compound & symmetry & case & method & remark & result \\
\hline
TiMnBa$_2$Se$_6$ & P$\bar{3}$m1 & - & ML-r²SCAN+rVV10 & - & compression modulus 44.4 GPa \\
InScY$_2$N & P4/mmm & - & ML-r2SCAN & - & plasma energy 2.98 eV \\
Ti (titanium) & Im$\bar{3}$m & P as a dilute alloying solute & ML-r2SCAN & - & heat of solution with respect to the pure elemental solute -2.01 eV \\
Hg$_7$Sn$_8$Ag$_{16}$ZnSe$_{32}$ & R32 & - & ML-r²SCAN+rVV10 & - & plasma energy 0.52 eV \\
CaSeS4 & I41/a & - & ML-HSE06 & - & electronic part of the relative permittivity (ε$_{el}$) 5.94 \\
Pt$_3$CuFe$_2$Zn$_3$Mg$_2$(01$\bar{1}$8) & R3m & - & ML-RPBE & - & RPBE-calculated hydrogen adsorption energy ΔE_H* -0.37 eV \\
InMo on amorphous HfO2 & - & - & ML-r2SCAN & a learned potential made the glass; this method failed a lab check & eWF 3.97 eV \\
Si$_7$H$_5$ClN$_4$ & P4$_2$22 & - & ML-r²SCAN+rVV10 & - & electron band mass 2.02 m₀ \\